- a-HfO₂–MgO–ZrO₂ (66 mol% HfO₂, 25 mol% MgO, 9 mol% ZrO₂): ML-r2SCAN with HSE06's shift (remark: a learned potential made the glass; this method failed a lab check) predicted Eg (Tauc) 5.49 eV
- RaZnF₄ (Cmc2₁): ML-r2SCAN meta-GGA static k value 11.4
- Nb₃Lu/amorphous HfO₂, with 2 O/nm² at the interface: ML-r2SCAN meta-GGA (remark: a learned potential made the glass; this method failed a lab check) effective metal work function 3.52 eV
- Bi(0001) contact to 1L PbI₂: ML-r2SCAN+rVV10 unrelaxed separation energy per unit area 0.21 J/m2
- Y2Si2O7 (R3m), neutral Si vacancy, Si-rich: ML-r2SCAN meta-GGA formation energy 13.41 eV
- CdAl₂SiP₄ (I-4): ML-DD-r2SCANH with spin-orbit coupling predicted bandgap 2.35 eV
- Al(111)/Zr-terminated orthorhombic perovskite-type SrZrO₃(101) stack: ML-r2SCAN+rVV10 with HSE06 band edges φBn 1.31 eV
- Sn (I41/amd), dilute Ta solute: ML-r2SCAN meta-GGA ΔH_sol (elemental solute reference) 2.21 eV
- W₃Mn₃Cr₄ (Amm2): ML-r2SCAN meta-GGA modulus of elasticity in shear 116 GPa
- In₀.₃₇₅Ga₀.₆₂₅As₀.₈₁₂₅Sb₀.₁₈₇₅/InₓAl₁₋ₓAs (x = 0.4375) heterojunction grown on InP(001): ML-HSE06 + SOC (remark: this method failed a lab check) valence band offset ΔEv (positive if lower in In₀.₄₃₇₅Al₀.₅₆₂₅As) 0.51 eV
- LaScO₃/LaGaₓSc₁₋ₓO₃ (x = 0.5) heterojunction grown on KTa₀.₂₅Nb₀.₇₅O₃(001): an ML model of a dielectric-dependent hybrid + SOC (remark: this method failed a lab check) conduction band offset ΔEc (positive if lower in LaScO₃) 0.34 eV
- Nb8VIn7O33 (C2): ML-r2SCAN meta-GGA electronic part of the relative permittivity at the r²SCAN level 5.25
- BaTi4(PO4)6 (R-3): ML-r2SCAN meta-GGA (remark: without LO-TO splitting) maximum zone-center phonon frequency (no LO-TO splitting) 1229 1/cm
- MnPd7Te2 (I4/mmm), (001) surface: ML-r2SCAN meta-GGA surface energy σ 0.72 J/m2
- a-Ta₂O₅–Al₂O₃–SiO₂–Sc₂O₃ (44.4 mol% Ta₂O₅, 33.3 mol% Al₂O₃, 14.8 mol% SiO₂, 7.4 mol% Sc₂O₃): ML-r2SCAN meta-GGA (remark: a learned potential made the glass) energy of formation -3.05 eV atom⁻¹
- La3In on AlP(110): ML-r2SCAN meta-GGA interface energy -1.21 J/m2